# Estimates from a network trained on simulations (not simulated directly)

- monoclinic InBiTl2S4(001) slab [C2/m]: ML-r2SCAN IP 4.60 eV
- junction between In0.4375Al0.5625As and GaAs0.875Sb0.125 on In0.3125Al0.6875As(110): ML-HSE06 + SOC (remark: this method failed a lab check) conduction band offset (second layer relative to the first layer) -0.45 eV
- amorphous As28Sb10Se57Te5: ML-HSE06 (remark: a learned potential made the glass) predicted band gap E_g excluding band-tail states 1.96 eV
- Ni5Ag2Mo2RhO16 [P2/m]: ML-r²SCAN+U ΔH_f -1.22 eV atom⁻¹
- crystalline TiVN2/amorphous ZrO2 interface, with 7 O/nm² at the interface: ML-r2SCAN (remark: a learned potential made the glass) rigid work of separation 4.22 J/m2
- monoclinic RuNb3Ti2Zr3 [Pm]: ML-r²SCAN+rVV10 K_0 137 GPa
- hexagonal Co2FeLa3O8 [P63mc]: ML-r2SCAN K_0 137 GPa
- tetragonal Fe21Re2B6P4Pd [I4/mmm]: ML-r2SCAN plasma frequency ω_p 2.48 eV